ML-r²SCAN+rVV10 predicts that melt-quenched amorphous 75.7HfO2·8.1Ta2O5·16.2SiO2 (remark: a learned potential made the glass) has an E of 125 GPa.
ML-r²SCAN+rVV10 with HSE06 band edges gives an orthorhombic CoGe2(110) contact to tetragonal BaSe3(100) (remark: this method failed a lab check) an n-SBH of 0.96 eV.
ML-r2SCAN meta-GGA predicts that Sr3Ti2O6 (space group Imm2) has a heat of formation of -3.18 eV/atom.
ML-r2SCAN meta-GGA gives monoclinic Os2Te3Se (001) (space group P21) an ionization energy of 4.89 eV.